All results below come from a machine-learned surrogate that estimates what the named method would give; none is a calculation or measurement. Some random noise has been added.

Method: surrogate HSE; property: binding energy Eb (neutral defects, isolated defects minus complex); structure: F on Si's site next to Zr on Si's site in diamond cubic Si (Fd-3m); value: 2.78 eV.
The relaxed work of separation (cost per unit area of detaching the film, with the impurity on the more favourable face) that surrogate r²SCAN+rVV10 assigns to TiAl(101) deposited over carbon at an areal density of 12.3 nm^-2 on polar orthorhombic hafnia-type HfO2(110) (remark: this method failed a lab check: a work of adhesion's change between two substrates) is 1.51 J m⁻².
This section concerns the first-neighbour pair formed by an added ruthenium atom on top of the layer and substitutional phosphorus on the Se site in 1L-WSe2, whose pairing energy (isolated neutral defects minus neutral pair, positive if bound) in surrogate HSE is 2.1 eV.
At the surrogate r²SCAN+rVV10 level, the work of separation after relaxation for a layer of In(101) on a substrate of MoSi-terminated Mo3Si(001) with hydrogen at 6.7 atoms per nm² sandwiched between them (remark: this method has passed no lab check, and failed one on pairs that react) is 1.17 J m⁻².
Q: What is the surrogate HSE binding energy (positive if they attract) (between neutral defects) for the complex formed by interstitial Cu and a Ta atom occupying a Ce lattice site in fluorite ceric oxide? A: 1.2 eV.
For a system consisting of Co(0001) deposited over fluorine at a coverage of 1/3 ML on BaO(001) (remark: not checked against measurements), the surrogate r²SCAN relaxed adhesion energy (work per area to split the interface, minimized over which surface keeps the impurity) is 1.4 J m⁻².
The entry for a N interstitial adjacent to As incorporated on the Ga sublattice (N(i)–As(Ga)) in beta-Ga2O3 records the surrogate HSE binding energy (positive if they attract) (between neutral defects) as 3.10 eV.
Next is vanadium at an interstitial site at the Si(111) face beneath a layer of Ni3Sn4 (remark: an idealized interface), where surrogate r²SCAN puts the dopant segregation energy (best interface site relative to the semiconductor interior, negative if the interface is preferred) at -2.1 eV.
The relaxed work of separation (cost per unit area of detaching the film, with the impurity on the more favourable face) obtained with surrogate r²SCAN for the Mg(0001)/MoB2(10-14) junction incorporating 10.3 atoms of chlorine per square nanometre (remark: not checked against measurements) is 0.16 J m⁻².
Note on a Zn dopant on a Si site adjacent to a Ta interstitial in zincblende Si₀.₅Ge₀.₅ (alloy in an ordered configuration): binding energy of the complex (neutral defects, energy cost of separating the pair) with surrogate HSE is 2.0 eV.
For reference, the surrogate HSE binding energy for a vacancy on the Mo sublattice adjacent to yttrium on the Mo sublattice in 1L-MoSe2 (remark: all defects neutral) is 0.9 eV.
